Surrogate-model predictions

1. TiAl (001) with an Au (111) overlayer: estimated r2SCAN+rVV10 interface separation energy 4 J/m2
2. TiGa3 (112) with a VTc (110) overlayer: estimated r2SCAN+rVV10 interface separation energy 4.3 J/m2